Machine-learning estimates, not calculations

{"formula": "ZnO", "sg": "P63mc", "case": "migration of interstitial H, wurtzite, charge -1", "xc": "ML-estimated r2SCAN", "diffusion barrier [eV]": 1.04}
{"formula": "InP", "case": "interstitial W with charge +4, zinc-blende", "xc": "surrogate HSE06", "hopping barrier for long-range diffusion [eV]": 2}
{"formula": "Sc2O3", "sg": "Ia-3", "case": "diffusing Fe interstitials, q = +3, bixbyite", "xc": "ML-HSE06", "migration barrier [eV]": 1.64}
{"formula": "ZrO2", "case": "Mo(i) with charge +2, tetragonal", "xc": "ML-r2SCAN", "activation energy for migration [eV]": 1.85}
{"formula": "ZrSiO4", "sg": "I41/amd", "case": "S migration by the interstitial mechanism, zircon-type, charge 0", "xc": "ML-r2SCAN", "migration energy [eV]": 0.55}
{"formula": "GaSb", "case": "0 state of interstitial W atoms, zinc-blende", "xc": "surrogate HSE06", "migration energy [eV]": 1.12}
{"formula": "BN", "sg": "P63/mmc", "case": "interstitial Bi diffusion, hexagonal, charge +2", "xc": "surrogate HSE06", "activation energy for migration [eV]": 0.63}
{"formula": "wurtzite AlN", "case": "P atom at an interstitial site in charge state +3", "xc": "surrogate r2SCAN", "migration barrier [eV]": 1.59}